Surrogate-model predictions

* Immm RbO(013) on Fm-3m CaF2(110): ML-predicted r2SCAN+rVV10 work of separation 0.17 J m-2
* PdGa(111) on HfS2(0001): ML-predicted r2SCAN+rVV10 (remark: this method failed a lab check: work of separation) work of separation 0.96 J m-2
* P-3m1 CaMg2As2(10-11) on R-3m RbNdSe2(10-11): ML-predicted r2SCAN+rVV10 work of separation 0.61 J m-2
* Fdd2 PtF4(100) on R-3 MgPSe3(0001): ML-predicted r2SCAN+rVV10 work of separation 0.35 J m-2
* Ti2O(01-11) on TlBiTe2(01-12): ML-predicted r2SCAN+rVV10 (remark: this method failed a lab check: work of separation) work of separation 1.54 J m-2
* PtIn2(111) on Ni3Sn4(20-1): ML-predicted r2SCAN+rVV10 work of separation 1.66 J m-2
* ScB2(10-11) on AlB2(10-12): ML-predicted r2SCAN+rVV10 work of separation 2.98 J m-2
* TaB2(0001) on ZrRh3(111): ML-predicted r2SCAN+rVV10 work of separation 5.53 J m-2